All values below are estimates from a machine-learned model of what the named method would give, not calculations or measurements. Some random noise has been added.

Here the pair binding energy (neutral charge states, negative if unbound) for the Be-on-Si substitution with the P_Ge substitutional defect as its nearest neighbour in SiGe is given by ML-estimated HSE06 as 1.9 eV.
The ML-estimated r2SCAN functional places the dopant segregation energy for interstitial Sc located at the SiGe(110)/La (fcc) boundary (remark: an idealized interface) at -2.1 eV.
For reference, the ML-estimated r2SCAN interfacial segregation energy for a single Zr interstitial placed at the Cu (fcc)-on-Si(111) interface (remark: an idealized interface) is -0.9 eV.
If ML-estimated HSE06 is used for a vacancy with two Si on neighbouring lattice sites in Ge with the Cl interstitial attached (remark: all defects neutral), the resulting interstitial-to-cluster binding energy is 2.8 eV.
The short answer is that the ML-estimated HSE06 binding energy (cost of moving the two defects far apart, all species neutral) for monolayer WS2 containing an added Ti atom on top of the layer and the C-on-W substitution as nearest neighbours is about 5.90 eV.
For the S2BeV complex in Si (remark: all defects neutral), we find the ML-estimated HSE06 total binding energy to be about 7.5 eV.
Note on the nearest-neighbour configuration of interstitial Pt and N at an interstitial site in cuprite Cu2O (remark: all defects neutral): defect-pair binding energy with ML-estimated HSE06 is about 3.45 eV.
Evaluating the neutral complex binding energy for O occupying one Sb site directly beside Cr at a site normally held by Ga in zinc-blende GaSb with ML-estimated HSE06 gives 1.24 eV.
The entry for the nearest-neighbour pair of B at a site normally held by Si and an extra W atom between lattice sites in Si2N2O records the ML-estimated HSE06 association energy (energy released on pairing, with all species neutral) as 5.45 eV.
The ML-estimated r2SCAN number for the impurity-modified work of separation of V(110) on spinel-type MgAl2O4(001) with Mg at an areal density of 3.1 nm^-2 between them (remark: not checked against measurements) is 0.92 J/m².
At the ML-estimated HSE06 level, the pair stabilization energy (energy saved by combining two neutral defects into a neutral complex) for N substituting for O adjacent to the Cr-on-Ti substitution in TiO2 (I41/amd) is 1.3 eV.
Within the ML-estimated HSE06 approximation, the defect-pair binding energy (all species neutral, positive for attraction) for interstitial Zn paired with a substitutional S atom at nearest-neighbour distance in germanium takes the value 2.23 eV.
The entry for As on a host lattice site at the interface of Si(110) with an overlayer of Mg (remark: an idealized interface) records the ML-estimated r2SCAN bulk-to-interface transfer energy (dopant energy at the best interface site minus that in the semiconductor) as about -1.01 eV.
As for MoO2(010) (tugarinovite structure) covered first with 2.5e14 C atoms per square centimetre and then with Cu(111) (remark: not checked against measurements), the relaxed work of separation (impurity left on the energetically preferred surface) with ML-estimated r2SCAN comes out at about 1.3 J/m2.
